Estimates, from a fitted model

For each compound: ML-estimated hardness H [GPa]; ML-estimated bulk modulus [GPa]; ML-estimated shear modulus [GPa]; ML-estimated formation enthalpy [eV/atom]; ML-estimated atomic volume [Å³]
BeGa4S7 = 4.55 54 29.5 -1.0 20.2
BGdTe3 = 2.05 36 16.3 -0.73 28.5
Y0.92Yb0.08Si1.67 = 6.5 90 53 -0.71 19.08
La1.84Er0.16Ni1.67Cd = 3.00 58 21.3 -0.34 23.3
Mn2.66B0.8P1.2Rh5 = 6.8 200 83 -0.56 12.87
Ti4.922Ge2.173Al0.2265As0.6795 = 9.7 130 80 -0.77 16.08
Ca2LiSi2Tl = 3.65 50 36.5 -0.44 22.6
GdMgTaSn = 3.32 78 45.7 -0.37 22.5